Estimates, from a fitted model

Properties of I4/mmm Sr2Co0.2Mn0.8Zn2As2O2
ML-estimated Debye temperature: 270 K